Q: What does ML-r2SCAN+D3 give for amorphous Ge49As15Ga28Se8 (remark: a learned potential made the glass)?
A: The estimated band gap excluding tail states is 1.5 eV.

Q: What does ML-HSE06 with spin–orbit coupling give for the In₀.₁₈₇₅Ga₀.₈₁₂₅As₀.₆₈₇₅Sb₀.₃₁₂₅–In₀.₂₅Al₀.₇₅As₀.₅Sb₀.₅ heterointerface, coherently strained to (001)-oriented InP (remark: this method failed a lab check)?
A: The E_v(In₀.₁₈₇₅Ga₀.₈₁₂₅As₀.₆₈₇₅Sb₀.₃₁₂₅) - E_v(In₀.₂₅Al₀.₇₅As₀.₅Sb₀.₅) is 0.2 eV.

Q: What does ML-HSE give for SrY₂BaO₅ [P2₁/c]?
A: The ε_∞ is 3.7.

Q: What does ML-r²SCAN give for Si-Ta-O-N glass (cation ratio Si:Ta = 78:22, N/(N+O) = 0.05) (remark: a learned potential made the glass)?
A: The formation energy is -2.8 eV atom⁻¹.